Surrogate-model predictions

Calculations on Sb migration by the interstitial mechanism in WS2 (space group P63/mmc) (bulk 2H, charge +3) with surrogate r²SCAN yield a migration barrier of 1.54 eV.